# A fitted model's guesses for known or invented materials (not calculations)

We ran ML-r2SCAN+U and HSE06 on MgMnB2O5 (#2) and found that its high-frequency dielectric constant ε∞ is 2.9. When WTeS (R3m) is calculated with ML-hybrid DFT (HSE06), the high-frequency dielectric constant ε∞ is 13. We ran ML-r2SCANh on Li2ZnSnTe4 (#82) and found that its high-frequency dielectric constant ε∞ is 6.4. When cadmium metaarsenate (#162) is calculated with ML-DFT (r2SCAN), the high-frequency dielectric constant ε∞ is 3.7. We ran ML-DFT (r2SCAN) on Gd12Zr10GeO39 (P1) and found that its high-frequency dielectric constant ε∞ is 4.6. We ran ML-DFT (r2SCAN) on Cu4Te2P3Se2 (P-1) and found that its high-frequency dielectric constant ε∞ is 12. We ran ML-hybrid DFT (HSE06) on ZnCoP4O12 (#15) and found that its high-frequency dielectric constant ε∞ is 2.6. When Na2Tl2PdSe2Cl2 (Cmcm) is calculated with ML-DFT (r2SCAN), the high-frequency dielectric constant ε∞ (r2SCAN) is 6.9. We ran ML-hybrid DFT (HSE06) on kotoite-type cadmium orthoborate and found that its high-frequency dielectric constant ε∞ is 3.4. When Sc4Bi2S9 (Pca21) is calculated with ML-hybrid DFT (HSE06), the high-frequency dielectric constant ε∞ is 8. We ran ML-r2SCAN and HSE06 on La12Al3GaNi4S28 (#160) and found that its high-frequency dielectric constant ε∞ is 6.2. When barium fluoride (#225) is calculated with ML-DFT (r2SCAN), the high-frequency dielectric constant ε∞ (r2SCAN) is 2.3. We ran ML-hybrid DFT (HSE06) on H3IrBrF7 (P-1) and found that its high-frequency dielectric constant ε∞ is 2.5. When ZnGa3P3S (Pmn21) is calculated with ML-HSEsol, the high-frequency dielectric constant ε∞ is 8.0. When La2CoFeO6 (#9) is calculated with ML-hybrid DFT (HSE06), the high-frequency dielectric constant ε∞ is 5.7. We ran ML-hybrid DFT (HSE06) on Sc14Se6S15 (#11) and found that its high-frequency dielectric constant ε∞ is 7.1. We ran ML-hybrid DFT (HSE06) on NaSr3TaO6 (#167) and found that its high-frequency dielectric constant ε∞ is 3.5. We ran ML-DFT (r2SCAN) on Sc4VNb3O16 (#25) and found that its high-frequency dielectric constant ε∞ is 5.6. When Ni2Hf3O8 (P-3) is calculated with ML-r2SCAN0, the high-frequency dielectric constant ε∞ is 4.0. We ran ML-DFT (r2SCAN) on Ni(O2)2F2 (#136) and found that its high-frequency dielectric constant ε∞ is 3.1. We ran ML-r2SCAN+U and HSE06 on Y2NiRhO6 (P21/c) and found that its high-frequency dielectric constant ε∞ is 6.4. When Tm2GeTe4 (#1) is calculated with ML-DFT (r2SCAN), the high-frequency dielectric constant ε∞ (r2SCAN) is 12. We ran ML-hybrid DFT (HSE06) on CsMnH3 (#194) and found that its high-frequency dielectric constant ε∞ is 3.8. We ran ML-HSE06, on the structure from r2SCAN on Bi2TeS2 (#156) and found that its high-frequency dielectric constant (HSE06) is 14. We ran ML-r2SCAN+U+rVV10 and HSE06 on CoAs2S2O4F12 (#2) and found that its high-frequency dielectric constant ε∞ is 2.2. We ran ML-hybrid DFT (HSE06) on C8H8O2Se (#2) and found that its high-frequency dielectric constant ε∞ is 3.1. When BaCu3SbO5 (P2/m) is calculated with ML-DFT (r2SCAN), the high-frequency dielectric constant ε∞ (r2SCAN) is 5.1. We ran ML-DFT (r2SCAN) on Rb3Cr3SiRuO12 (#107) and found that its high-frequency dielectric constant ε∞ (r2SCAN) is 4.3. When SrVHTeO6 (#14) is calculated with ML-DFT (r2SCAN), the high-frequency dielectric constant ε∞ (r2SCAN) is 3.6. When SrZrSi3O9 (P-6c2) is calculated with ML-DFT (r2SCAN), the high-frequency dielectric constant ε∞ is 2.8. We ran ML-DFT (r2SCAN) on LuScSi2O7 (#5) and found that its high-frequency dielectric constant ε∞ is 3.2. When Ba2CaMoO6 (I4/m) is calculated with ML-hybrid DFT (HSE06), the high-frequency dielectric constant ε∞ is 4.2.